A fitted model's guesses for materials that may not exist

With ML-r2SCAN+rVV10, we obtain for Ir(001) on a C-terminated W₂C(110) substrate (remark: this method failed a lab check) a work of separation of 4.46 J/m².
Calculations on Sn(100) on a TiAl-terminated Ti₃AlN(111) substrate with ML-r2SCAN+rVV10 (remark: this method failed a lab check) yield a work of separation of 2.82 J/m².
Calculations on Pt(001) on a HfSi₂(101) substrate with ML-r2SCAN+rVV10 (remark: this method failed a lab check) yield a work of separation of 4.88 J/m².
With ML-r2SCAN+rVV10, we obtain for Ga(010) on GeO2(100) (rutile structure) (remark: this method failed a lab check) a work of separation of 0.85 J/m².
Calculations on AgMg(110) on a B-terminated ScB₂(112̄1) substrate with ML-r2SCAN+rVV10 (remark: this method failed a lab check) yield a work of separation of 2.57 J/m².
Calculations on Sb(0001) on Ta2B(101) (CuAl2 structure) with ML-r2SCAN+rVV10 (remark: this method failed a lab check) yield a work of separation of 2.34 J/m².
Calculations on Ni(001) on a Mo-terminated SrMoO₃(001) substrate with ML-r2SCAN+rVV10 (remark: this method failed a lab check) yield a work of separation of 2.63 J/m².
With ML-r2SCAN+rVV10, we obtain for Sb(0001) on TiO2-ended BaTiO3(001) (cubic perovskite structure) (remark: this method failed a lab check) a work of separation of 0.47 J/m².